{"compound": "SrTa4O11(10-12)/trigonal silica(10-10) heterostructure", "method": "ML-r²SCAN+rVV10 with HSE06 band edges", "valence offset (film less substrate) [eV]": 1.18}
{"compound": "Rb2PtS2(001)/gallium arsenide (110) heterostructure", "method": "ML-r²SCAN+rVV10 with HSE06 band edges", "valence offset (film less substrate) [eV]": 0.83}
{"compound": "cubic cadmium sulfide (110)/magnesium stannide (110) heterostructure", "method": "ML-r²SCAN+rVV10 with HSE06 band edges", "valence offset (film less substrate) [eV]": -2.34}
{"compound": "tellurium dioxide (101)/trigonal silica(10-10) heterostructure", "method": "ML-r²SCAN+rVV10 with HSE06 band edges", "valence offset (film less substrate) [eV]": 1.69}
{"compound": "Cmce LaOS(110) on Cm AlGa3N4(010) [wurtzite (11-20)]", "method": "ML-r²SCAN+rVV10 with HSE06 band edges", "valence offset (film less substrate) [eV]": 1.64}
{"compound": "Gd3NbO7(010)/gallium arsenide (100) heterostructure, lattice match 2", "method": "ML-r²SCAN+rVV10 with HSE06 band edges", "remark": "4f levels left out", "valence offset (film less substrate) [eV]": -2.45}
{"compound": "silver aluminum telluride (110)/ZnO2H2(001) heterostructure", "method": "ML-r²SCAN+rVV10 with HSE06 band edges", "valence offset (film less substrate) [eV]": 2.84}
{"compound": "Fm-3m GeTe(100) on Fm-3m TmN(100)", "method": "ML-r²SCAN+rVV10 with HSE06 band edges", "remark": "4f levels left out", "valence offset (film less substrate) [eV]": 0.89}
{"compound": "magnesium oxide (100)/titanium trisulfide (001) heterostructure", "method": "ML-r²SCAN+rVV10 with HSE06 band edges", "valence offset (film less substrate) [eV]": -0.57}
{"compound": "rubidium fluoride (100)/gallium phosphide (110) heterostructure", "method": "ML-r²SCAN+rVV10 with HSE06 band edges", "valence offset (film less substrate) [eV]": -2.68}
{"compound": "R-3m NaInS2(10-14) on Pnma Sb2Se3(100)", "method": "ML-r²SCAN+rVV10 with HSE06 band edges", "valence offset (film less substrate) [eV]": -0.55}
{"compound": "Sr2Sn(100)/arsenic pentoxide (101) heterostructure, lattice match 2", "method": "ML-r²SCAN+rVV10 with HSE06 band edges", "valence offset (film less substrate) [eV]": 3.54}
{"compound": "P42/mnm MnO2(110) on I-42m Ag2ZnSnS4(110)", "method": "ML-r²SCAN+rVV10 with HSE06 band edges", "valence offset (film less substrate) [eV]": -1.10}
{"compound": "strontium oxide (100)/V2MoO8(100) heterostructure", "method": "ML-r²SCAN+rVV10 with HSE06 band edges", "valence offset (film less substrate) [eV]": 0.16}
{"compound": "niobium iron antimonide (100)/tantalum pentoxide (100) heterostructure", "method": "ML-r²SCAN+rVV10 with HSE06 band edges", "valence offset (film less substrate) [eV]": 3.52}
{"compound": "strontium sulfide (100)/tungsten diselenide (0001) heterostructure", "method": "ML-r²SCAN+rVV10 with HSE06 band edges", "valence offset (film less substrate) [eV]": -0.22}
{"compound": "OsAs2(010)/hafnium diselenide (0001) heterostructure", "method": "ML-r²SCAN+rVV10 with HSE06 band edges", "valence offset (film less substrate) [eV]": -0.14}
{"compound": "R-3m RbErS2(0001) on I4/mcm RbN3(100)", "method": "ML-r²SCAN+rVV10 with HSE06 band edges", "remark": "4f levels left out", "valence offset (film less substrate) [eV]": 2.22}
{"compound": "Fm-3m NaCl(100) on F-43m ZnS(111)A", "method": "ML-r²SCAN+rVV10 with HSE06 band edges", "valence offset (film less substrate) [eV]": -2.47}
{"compound": "aluminum titanate (010)/monoclinic gallium oxide (100) heterostructure", "method": "ML-r²SCAN+rVV10 with HSE06 band edges", "valence offset (film less substrate) [eV]": -0.62}
{"compound": "magnesium selenide (100)/germanium selenide (001) heterostructure", "method": "ML-r²SCAN+rVV10 with HSE06 band edges", "valence offset (film less substrate) [eV]": -0.66}
{"compound": "lanthanum chromite (100)/copper niobium sulfide (110) heterostructure", "method": "ML-r²SCAN+rVV10 with HSE06 band edges", "valence offset (film less substrate) [eV]": -0.90}
{"compound": "manganese(II) fluoride (100)/silica(001) (I-42d) heterostructure", "method": "ML-r²SCAN+rVV10 with HSE06 band edges", "valence offset (film less substrate) [eV]": 2.41}
{"compound": "barium zirconate (110)/praseodymium oxybromide (001) heterostructure", "method": "ML-r²SCAN+rVV10 with HSE06 band edges", "remark": "4f levels left out", "valence offset (film less substrate) [eV]": 0.54}
{"compound": "I-42d CuBS2(101) on P4/ncc Sr3SiO5(100)", "method": "ML-r²SCAN+rVV10 with HSE06 band edges", "valence offset (film less substrate) [eV]": 0.59}
{"compound": "P21/c SrNb2O6(010) on P-1 Te3SeO8(001)", "method": "ML-r²SCAN+rVV10 with HSE06 band edges", "valence offset (film less substrate) [eV]": -0.51}
{"compound": "aluminum tetraoxycarbide (010)/barium hexafluoronickelate(IV) (11-20) heterostructure", "method": "ML-r²SCAN+rVV10 with HSE06 band edges", "valence offset (film less substrate) [eV]": 2.24}
{"compound": "magnesium titanate (0001)/magnesium sulfide (100) heterostructure", "method": "ML-r²SCAN+rVV10 with HSE06 band edges", "valence offset (film less substrate) [eV]": -2.32}
{"compound": "boron arsenide (110)/boron phosphate (100) heterostructure", "method": "ML-r²SCAN+rVV10 with HSE06 band edges", "valence offset (film less substrate) [eV]": 6.03}
{"compound": "hexagonal boron nitride (0001)/potassium chloride (100) heterostructure", "method": "ML-r²SCAN+rVV10 with HSE06 band edges", "valence offset (film less substrate) [eV]": 0.51}
{"compound": "F-43m ScNiBi(110) on C2/c SnNb2O6(100)", "method": "ML-r²SCAN+rVV10 with HSE06 band edges", "valence offset (film less substrate) [eV]": 1.98}
{"compound": "trigonal lanthanum oxide (01-11)/barium stannate (110) heterostructure, lattice match 4", "method": "ML-r²SCAN+rVV10 with HSE06 band edges", "valence offset (film less substrate) [eV]": 0.98}